Estimated by a model fitted to DFT

At the estimated DFT (r2SCAN) level, vacancy-assisted diffusion of substitutional Ba on Si sites in 3C-silicon carbide (doubly positive) shows a migration barrier of 5.77 eV.